Estimates for ideal, clean interfaces

{"compound": "cubic LuMg (110)/zircon-type CaCrO4 (110) interface", "method": "surrogate r2SCAN+rVV10", "remark": "this method failed a lab check: work of separation", "separation work [J/m2]": 2.78}
{"compound": "orthorhombic ZnCl2 (110)/tetragonal CsAgO (100) interface", "method": "surrogate r2SCAN+rVV10", "separation work [J/m2]": 0.88}
{"compound": "hexagonal YCu5 (0001)/A15 Nb3Au (111) interface", "method": "surrogate r2SCAN+rVV10", "separation work [J/m2]": 3.59}
{"compound": "Fm-3m Fe3Si(110) on Fm-3m Na2Se(111)", "method": "surrogate r2SCAN+rVV10", "remark": "this method failed a lab check: work of separation", "separation work [J/m2]": 0.6}